{"compound": "Mn5ON4", "space_group": "Immm", "method": "ML-DFT (r2SCAN)", "reflectance (λ = 450 nm) [%]": 32.7}
{"compound": "Al2ThP4O15", "space_group": "C2/m", "method": "ML-DFT (r2SCAN)", "largest phonon band gap [cm⁻¹]": 181}
{"compound": "La3CoO", "space_group": "Pnma", "method": "ML-r²SCAN+U", "largest phonon band gap [cm⁻¹]": 46}
{"compound": "Rh4Sc2SbSi", "space_group": "Cmc2_1", "method": "ML-DFT (r2SCAN)", "lowest volume plasmon energy Ep [eV]": 17.0}
{"compound": "Cu2Pt7", "space_group": "P-31m", "method": "ML-DFT (r2SCAN)", "shear-wave speed cs [km/s]": 2.04}
{"compound": "Ga6Nb5Ta2", "space_group": "C2/m", "system": "neutral V_Nb", "method": "ML-DFT (r2SCAN)", "vacancy-induced change in total magnetic moment [μB]": 0.003}
{"compound": "TiCuTe2", "space_group": "P6_3/mmc", "method": "ML-DFT (r2SCAN)", "small-sphere absorption in water over the 400–700 nm range [μm²/μm³]": 11.9}
{"compound": "La2As4O13", "space_group": "C2221", "method": "ML-r²SCAN shifted to the HSE06 gap", "photovoltaic efficiency limit of a 0.5 μm film from direct optical transitions [%]": 0.1}